# Estimates from a network trained on simulations for possibly hypothetical materials

| Formula | Symmetry | Theory | Result |
|---|---|---|---|
| SrLaPdRuO6 | Pc | ML-DFT-r2SCAN | mean-field estimate of the ordering temperature 109 K |
| Sr$_4$SnGe$_3$ | Imm2 | ML-DFT-r2SCAN | imaginary part of the interband dielectric function at 3 eV 14.2 |
| ScInTeO$_6$ | P-31c | ML-r²SCAN shifted to the HSE06 gap | photon energy at which the direct absorption coefficient reaches 1 μm⁻¹ 4.50 eV |
| CuNiPaS3 | P21/m | ML-r²SCAN shifted to the HSE06 gap | ideal solar cell efficiency η (thickness L = 0.5 μm, direct absorption) 27.2 % |
| LiBTeO5 | P-1 | ML-DFT-r2SCAN | density-of-states mass of conduction electrons 0.77 mₑ |
| In$_2$TeS$_2$ | I4$_1$md | ML-r²SCAN and r²SCAN+rVV10 | highest longitudinal-optic (LO) polar mode frequency 338 1/cm |
| ZnY2PdO5 | P4/mbm | ML-DFT-r2SCAN | Poisson coefficient 0.366 |
| Ca$_3$LaCoPb$_8$ | Pmm2 | ML-DFT-r2SCAN | bulk modulus under hydrostatic loading 42 GPa |
| Ag$_2$BAlO$_4$ | P-3m1 | ML-DFT-r2SCAN | longitudinal wave speed c$_L$ 6.37 km s⁻¹ |
| Ac$_4$Be$_3$O$_9$ | R3 | ML-DFT-r2SCAN | ionic dielectric constant 19.9 |
| Sr$_2$PrRuO$_6$ | P2$_1$/c | ML-DFT-r2SCAN | stiffness coefficient c$_{44}$ 56.1 GPa |
| Ni$_3$GaSi$_2$ | P4/mmm | ML-DFT-r2SCAN | energy of cohesion 4.68 eV/atom |
| In$_5$AlSn | Imma | ML-DFT-r2SCAN | product of electrical resistivity ρ and carrier mean free path λ 11.8 ×10⁻¹⁶ Ω m² |
| film of cubic MgPd(100) on 2H-AgAlO$_2$(11-20) | - | ML-r²SCAN+rVV10 | shortest interatomic distance across the interface 2.01 angstrom |
| Ba2Zn3Ge8Mo6Au | Pm | ML-DFT-r2SCAN | ratio of bulk to shear moduli (K/G) 1.72 |
| film of NaTl-type LiGa(100) on cubic KCl(100), fit 2 | - | ML-r²SCAN+rVV10 | dipole potential step across the interface 1.45 eV |
| Ca2Ir3Zn6 | P-62m | ML-DFT-r2SCAN | Fermi-surface rms average of v$_F$ 5.79 ×10⁵ m/s |
| Nb$_6$Ge$_2$Sb | P-62m | ML-DFT-r2SCAN | absorption cross section per particle volume (C$_{abs}$/V) for a small sphere immersed in water, 700 to 1350 nm 4.21 μm²/μm³ |
| Mg$_5$Sn$_2$As | I4/mcm | ML-DFT-r2SCAN | DOS at E$_F$ with SOC 0.229 per eV per atom |
| In$_{0.625}$Al$_{0.375}$As$_{0.875}$Sb$_{0.125}$/In$_{0.6875}$Al$_{0.3125}$As$_{0.5625}$P$_{0.4375}$ heterojunction (substrate: GaSb(110)) | - | ML-HSE06+SOC | predicted E$_g$(second layer) 0.76 eV |
| AgSn$_2$Br$_5$ | C2/c | ML-r²SCAN+rVV10 | stiffness coefficient c$_{44}$ 9.5 GPa |
| LiIrF$_4$ | C2/m | ML-r²SCAN+rVV10 shifted to the HSE06 gap | long-wavelength birefringence 0.116 |
| SeSn$_3$SbAs | P2$_1$/m | ML-r²SCAN+rVV10 | plasmonic FOM (−Re ε/Im ε) at 633 nm 0.17 |
| Cs$_2$V$_4$O$_9$ | I-42d | ML-r²SCAN+U and HSE06 | largest longitudinal piezoelectric voltage constant 78 mV m/N |